# Output of a DFT surrogate for real and hypothetical materials (not calculations)

We ran ML-DFT (r2SCAN) on amorphous Si–Sr–Mg–O (24.2 at.% Si, 9.8 at.% Sr, 3.8 at.% Mg and 62.1 at.% O) (remark: a learned potential made the glass) and found that its energy of formation (E_form) is -3.0 eV/atom.
We ran ML-DFT (r2SCAN) on amorphous Al–La–Si–O (17.5 at.% Al, 11 at.% La, 9.5 at.% Si and 61.9 at.% O) (remark: a learned potential made the glass) and found that its energy of formation (E_form) is -3.3 eV/atom.
We ran ML-r2SCAN+D3 on amorphous GaGeSbSe (atomic ratio Ga:Ge:Sb:Se = 9:9:10:72) (remark: a learned potential made the glass) and found that its energy of formation (E_form) is -0.2 eV/atom.
When amorphous Sb22Se17Ga11S50 is calculated with ML-r2SCAN+D3 (remark: a learned potential made the glass), the energy of formation (E_form) is -0.3 eV/atom.
We ran ML-DFT (r2SCAN) on amorphous Si–Al–O–N (27.3 at.% Si, 11.7 at.% Al, 38.4 at.% O and 22.6 at.% N) (remark: a learned potential made the glass) and found that its energy of formation (E_form) is -2.2 eV/atom.
We ran ML-DFT (r2SCAN) on amorphous Al–Mg–Sc–O (23.6 at.% Al, 14.1 at.% Mg, 5.1 at.% Sc and 57.2 at.% O) (remark: a learned potential made the glass) and found that its energy of formation (E_form) is -3.1 eV/atom.
We ran ML-DFT (r2SCAN) on amorphous Sr44Al27La19Si10 oxide (remark: a learned potential made the glass) and found that its energy of formation (E_form) is -3.2 eV/atom.
We ran ML-DFT (r2SCAN) on amorphous Si–Sc–O (32.2 at.% Si, 1.3 at.% Sc and 66.4 at.% O) (remark: a learned potential made the glass) and found that its energy of formation (E_form) is -2.9 eV/atom.
When amorphous GeTeSe (atomic ratio Ge:Te:Se = 35:60:5) is calculated with ML-r2SCAN+D3 (remark: a learned potential made the glass), the energy of formation (E_form) is 0.0 eV/atom.
When amorphous SiS3 is calculated with ML-r2SCAN+D3 (remark: a learned potential made the glass), the energy of formation (E_form) is -0.5 eV/atom.
When amorphous ScGeS (atomic ratio Sc:Ge:S = 13:6:81) is calculated with ML-r2SCAN+D3 (remark: a learned potential made the glass), the energy of formation (E_form) is -0.4 eV/atom.
We ran ML-DFT (r2SCAN) on amorphous Si91La9 oxynitride with 18% N (remark: a learned potential made the glass) and found that its energy of formation (E_form) is -2.6 eV/atom.
We ran ML-DFT (r2SCAN) on amorphous As76Sr17Al7 oxide (remark: a learned potential made the glass) and found that its energy of formation (E_form) is -2.1 eV/atom.
When amorphous GeAsSeS (atomic ratio Ge:As:Se:S = 4:57:29:10) is calculated with ML-r2SCAN+D3 (remark: a learned potential made the glass), the energy of formation (E_form) is 0.0 eV/atom.
We ran ML-DFT (r2SCAN) on amorphous Ti–Ga–O (20.5 at.% Ti, 15.4 at.% Ga and 64.1 at.% O) (remark: a learned potential made the glass) and found that its energy of formation (E_form) is -2.6 eV/atom.
We ran ML-r2SCAN+D3 on amorphous Ge31Sb15Si6Te48 (remark: a learned potential made the glass) and found that its energy of formation (E_form) is 0.1 eV/atom.
We ran ML-DFT (r2SCAN) on amorphous Al–Ge–O (30.3 at.% Al, 8.1 at.% Ge and 61.6 at.% O) (remark: a learned potential made the glass) and found that its energy of formation (E_form) is -2.9 eV/atom.
We ran ML-r2SCAN+D3 on amorphous GeAsSbTeS (atomic ratio Ge:As:Sb:Te:S = 27:14:4:31:24) (remark: a learned potential made the glass) and found that its energy of formation (E_form) is 0.0 eV/atom.
When amorphous GeSiS (atomic ratio Ge:Si:S = 36:10:54) is calculated with ML-r2SCAN+D3 (remark: a learned potential made the glass), the energy of formation (E_form) is -0.3 eV/atom.
We ran ML-r2SCAN+D3 on amorphous GeAsSbS (atomic ratio Ge:As:Sb:S = 16:14:24:46) (remark: a learned potential made the glass) and found that its energy of formation (E_form) is -0.1 eV/atom.
When amorphous GaGeAsSeS (atomic ratio Ga:Ge:As:Se:S = 5:16:32:3:44) is calculated with ML-r2SCAN+D3 (remark: a learned potential made the glass), the energy of formation (E_form) is -0.2 eV/atom.
When amorphous Ga–Y–Ti–O (26.2 at.% Ga, 8.6 at.% Y, 4.3 at.% Ti and 60.9 at.% O) is calculated with ML-DFT (r2SCAN) (remark: a learned potential made the glass), the energy of formation (E_form) is -2.7 eV/atom.
We ran ML-r2SCAN+D3 on amorphous GaAsTe (atomic ratio Ga:As:Te = 27:14:59) (remark: a learned potential made the glass) and found that its energy of formation (E_form) is -0.1 eV/atom.
We ran ML-r2SCAN+D3 on amorphous Si6Ga10S84 (remark: a learned potential made the glass) and found that its energy of formation (E_form) is -0.2 eV/atom.
We ran ML-DFT (r2SCAN) on amorphous Si82Ba18 oxynitride with 35% N (remark: a learned potential made the glass) and found that its energy of formation (E_form) is -2.3 eV/atom.
We ran ML-r2SCAN+D3 on amorphous SiAsSe (atomic ratio Si:As:Se = 34:12:54) (remark: a learned potential made the glass) and found that its energy of formation (E_form) is -0.3 eV/atom.
We ran ML-r2SCAN+D3 on amorphous TeSe (atomic ratio Te:Se = 13:87) (remark: a learned potential made the glass) and found that its energy of formation (E_form) is 0.1 eV/atom.
When amorphous Ge43As6Se51 is calculated with ML-r2SCAN+D3 (remark: a learned potential made the glass), the energy of formation (E_form) is -0.1 eV/atom.
We ran ML-DFT (r2SCAN) on amorphous Al–La–Y–O–N (29.8 at.% Al, 5.7 at.% La, 5.3 at.% Y, 55 at.% O and 4.1 at.% N) (remark: a learned potential made the glass) and found that its energy of formation (E_form) is -3.1 eV/atom.
We ran ML-r2SCAN+D3 on amorphous GaTeSe (atomic ratio Ga:Te:Se = 12:38:50) (remark: a learned potential made the glass) and found that its energy of formation (E_form) is -0.1 eV/atom.
We ran ML-DFT (r2SCAN) on amorphous Si34La31N19Sr16 oxide (remark: a learned potential made the glass) and found that its energy of formation (E_form) is -3.1 eV/atom.
We ran ML-r2SCAN+D3 on amorphous GaGeTeSe (atomic ratio Ga:Ge:Te:Se = 6:24:56:14) (remark: a learned potential made the glass) and found that its energy of formation (E_form) is 0.0 eV/atom.